| Formula | Space group | Theory | Birefringence value (Δn) at λ = 589 nm |
|---|---|---|---|
| Co$_{2}$NiO$_{6}$W | Cm | ML-r2SCAN+U | 0.101 |